These calculated values have been blurred a little, so none is exact

Compound & System & Functional & Remark & Result \\
\hline
Hf0.5Zr0.5O2 in hafnia's polar orthorhombic form, with Hf and Zr in alternate (001) planes & single La atom replacing Hf in the first coordination shell of La at a site normally held by Hf & approximate HSE06 & the host may rearrange around La_Hf–La_Hf(0); La_Hf–La_Hf can rearrange into a lower defect & reaction energy gain for La_Hf(0) + La_Hf(0) → La_Hf–La_Hf(0) 0.62 eV \\
silicon & substitutional As on the Si sublattice next to Te in place of one Si atom & approximate HSE06 & - & transition level above valence band (+2/+1) -0.19 eV \\
4H-SiC & H_i-N_i pair & approximate HSE06 & N_i can rearrange into a lower defect & binding energy (positive if they attract) (between neutral defects) 3.65 eV \\
MgO & 0 state of interstitial Ar, rock-salt & approximate r2SCAN & - & migration barrier (in all three dimensions) 0.07 eV \\